formula, symmetry, case, functional, remark, result
a-Ga0.78La0.22O1.05N0.3, -, -, an ML model of a learned potential, -, density ρ 4.90 g/cm3
zinc oxide (000-1) with a Nb4N5 overlayer, -, -, ML-r2SCAN with HSE06 band edges, this method failed a lab check, n-type Schottky barrier height 0.17 eV
junction between potassium niobate and SrTi0.25Zr0.75O3 on Ba0.5Pb0.5SnO3(001), -, -, an ML model of a dielectric-dependent hybrid with spin–orbit coupling, this method failed a lab check, hole barrier from KNbO3 into SrZr0.75Ti0.25O3 0.50 eV
a-Hf0.6Ca0.26Y0.14O0.72N0.64, -, -, ML-r2SCAN+rVV10, a learned potential made the glass, density ρ 7.43 g/cm3
Ni3Ge, #221, (111) face, ML-r²SCAN, -, F adsorption energy (r2SCAN) -0.51 eV
Lu2Ge2O7, #12, -, ML-r²SCAN, -, bulk modulus B 144 GPa
ZnTi4N5, #87, -, "ML-r2SCAN, quasi-harmonic to first order", -, average linear CTE at 300 K (r2SCAN) 8.7 ppm/°C
Eu15Hf10Ta3Mo3, #229, -, ML-GGA-PBEsol, -, formation energy per atom 0.14 eV atom⁻¹
MnGe, #71, (001) face, an ML model of the study of adsorption in HSE06 (starting from r2SCAN's structures), -, ΔE_H* (HSE06) -0.37 eV
junction between In0.1875Ga0.8125As0.25Sb0.75 and Sn0.03125Si0.96875 on GaAs0.9375P0.0625(001), -, -, ML-HSE06 with spin–orbit coupling, this method failed a lab check, electron barrier from In0.1875Ga0.8125As0.25Sb0.75 into Si0.96875Sn0.03125 -0.49 eV
Rb2CaCr2O8·2H2O, P-1, -, ML-r²SCAN, -, me* 7.9 m_0
V2Mo4Ir3W3, #42, -, ML-r²SCAN, -, bulk modulus B 304 GPa
B16H6Cl2N4, P21/c, -, ML-r2SCAN+rVV10, -, me* 2.8 m_0
RaSrOTe, #129, -, ML-HSE06, -, estimated bandgap energy 2.70 eV
Ti5C4O, #87, -, ML-r²SCAN, -, formation energy per atom -1.40 eV atom⁻¹
β-AlGaO3/β-AlIn0.5Ga0.5O3 on β-Al1.25Ga0.75O3(010), -, -, an ML model of a dielectric-dependent hybrid with spin–orbit coupling, this method failed a lab check, hole barrier from β-AlGaO3 into β-AlIn0.5Ga0.5O3 -0.05 eV
Sb(0001) on Ta2O5(111) (B-type pentoxide structure), -, -, ML-r2SCAN+rVV10 with HSE06 band edges, -, n-type Schottky barrier height 1.26 eV
Nb2Pt3Se8, Pbam, -, ML-r2SCAN+rVV10, -, "isotope-pure κph at T = 300 K, averaged over directions (BTE, r2SCAN) 9.5 W/(m K)"
C2CuH2, I4/mmm, -, ML-r²SCAN, -, ωp 3.82 eV
TlCa2Br5, #140, (110) face, ML-r2SCAN+rVV10, -, surface energy γ 0.32 J/m²
Pm-3m NbRh3(100) on Pbcm CaNb2O4(010), -, -, ML-r2SCAN+rVV10, this method failed a lab check, ideal work of separation 1.51 J/m²
Ca2Ti2Co2Al5, #10, (100) face, ML-RPBE, -, hydrogen adsorption energy calculated with the RPBE functional -0.58 eV
Ti3AlZn3Cu3Au2, #216, (110) face, ML-RPBE, -, hydrogen adsorption energy calculated with the RPBE functional -0.60 eV
BaSn2F10, #15, "Ba_i migration, ion charge: 2, path: the easiest", ML-HSE06 on a learned potential's paths, -, migration barrier 1.56 eV